# Neural-network predictions for real and hypothetical materials

At the ML-DFT (r2SCAN) level, MgGa$_2$ZrN$_4$ (space group I$\bar{4}$2m) shows a vibrational frequency with the highest IR intensity of 550 1/cm.
At the ML-DFT (r2SCAN) level, ZnAl$_4$P$_4$S (space group R3m) shows a vibrational frequency with the highest IR intensity of 439 1/cm.
At the ML-r²SCAN+U and HSE06 level, Sr$_7$MnFe$_6$F$_{34}$ (space group C2/m) shows a vibrational frequency with the highest IR intensity of 446 1/cm.
According to ML-r²SCAN+U, Sr$_3$HfO$_5$ (space group Pnma) has a vibrational frequency with the highest IR intensity of 322 1/cm.
According to ML-DFT (r2SCAN), K$_3$Si(BrO$_3$)F$_6$ (space group P6$_3$/mmc) has a vibrational frequency with the highest IR intensity of 863 1/cm.
At the ML-r²SCAN+U and HSE06 level, LuMoO$_4$ (space group P2/c) shows a vibrational frequency with the highest IR intensity of 594 1/cm.
At the ML-DFT (r2SCAN) level, CaMgO2 (space group Cmcm) shows a vibrational frequency with the highest IR intensity of 366 1/cm.
At the ML-r²SCAN+U and HSE06 level, Cs$_2$LiCuF$_6$ (space group Fm$\bar{3}$m) shows a vibrational frequency with the highest IR intensity of 364 1/cm.
At the ML-r²SCAN+U and HSE06 level, Zr22PIrO48 (space group P-1) shows a vibrational frequency with the highest IR intensity of 486 1/cm.
According to ML-r²SCAN+rVV10 and r²SCAN, Cs₃US₄ (space group Cmmm) has a vibrational frequency with the highest IR intensity of 244 1/cm.
At the ML-r²SCAN and HSE06 level, Sr5V3O13 (space group P63/m) shows a vibrational frequency with the highest IR intensity of 810 1/cm.
At the ML-DFT (r2SCAN) level, MgTi$_3$ZnO$_8$ (space group C2/m) shows a vibrational frequency with the highest IR intensity of 348 1/cm.
According to ML-r²SCAN+U and HSE06, CaMnGd$_2$O$_6$ (space group R3) has a vibrational frequency with the highest IR intensity of 388 1/cm.
At the ML-DFT (r2SCAN) level, YBi$_2$O$_4$Cl (space group P4/mmm) shows a vibrational frequency with the highest IR intensity of 283 1/cm.
According to ML-DFT (r2SCAN), MgBe$_3$Se$_4$ (space group P$\bar{4}$3m) has a vibrational frequency with the highest IR intensity of 430 1/cm.
According to ML-DFT (r2SCAN), Zr2WO7 (space group P21) has a vibrational frequency with the highest IR intensity of 497 1/cm.
According to ML-r²SCAN+rVV10 and r²SCAN, Ba2Sn2Bi4Se3S9 (space group P-1) has a vibrational frequency with the highest IR intensity of 168 1/cm.
At the ML-r²SCAN+U and HSE06 level, Ta$_{12}$FeO$_{20}$ (space group I222) shows a vibrational frequency with the highest IR intensity of 459 1/cm.
According to ML-DFT (r2SCAN), KSeH (space group P2$_1$/m) has a vibrational frequency with the highest IR intensity of 229 1/cm.
At the ML-r²SCAN+U level, Sr$_3$Dy$_3$MoW$_2$O$_{18}$ (space group P312) shows a vibrational frequency with the highest IR intensity of 462 1/cm.
According to ML-r²SCAN+U and HSE06, Ag$_3$TbV$_2$O$_8$ (space group C2/c) has a vibrational frequency with the highest IR intensity of 751 1/cm.
According to ML-r²SCAN+U and HSE06, U2O2F3 (space group Cc) has a vibrational frequency with the highest IR intensity of 358 1/cm.
At the ML-DFT (r2SCAN) level, Cd2In10P3IO10F2 (space group P21/m) shows a vibrational frequency with the highest IR intensity of 536 1/cm.
According to ML-r²SCAN+U and HSE06, Li$_7$Pm$_2$Fe$_7$O$_{17}$ (space group P3m1) has a vibrational frequency with the highest IR intensity of 291 1/cm.
According to ML-r²SCAN+rVV10 and r²SCAN, BaAg$_2$SiS$_4$ (space group I222) has a vibrational frequency with the highest IR intensity of 501 1/cm.
At the ML-r²SCAN and HSE06 level, NaLiPdF5 (space group C2/c) shows a vibrational frequency with the highest IR intensity of 550 1/cm.
At the ML-r²SCAN+rVV10 and r²SCAN level, Cs$_2$Te$_3$S$_4$ (space group Fmmm) shows a vibrational frequency with the highest IR intensity of 222 1/cm.
At the ML-DFT (r2SCAN) level, AgGaTeS (space group I212121) shows a vibrational frequency with the highest IR intensity of 302 1/cm.
According to ML-DFT (r2SCAN), Ba4Zr4O11 (space group P1) has a vibrational frequency with the highest IR intensity of 309 1/cm.
According to ML-DFT (r2SCAN), K$_3$LuNb$_2$O$_8$ (space group P6$_3$/m) has a vibrational frequency with the highest IR intensity of 760 1/cm.
According to ML-r²SCAN+rVV10 and r²SCAN, AlGaAsP (space group P4/mmm) has a vibrational frequency with the highest IR intensity of 360 1/cm.
According to ML-DFT (r2SCAN), Ca$_3$W$_2$O$_9$ (space group C2/c) has a vibrational frequency with the highest IR intensity of 376 1/cm.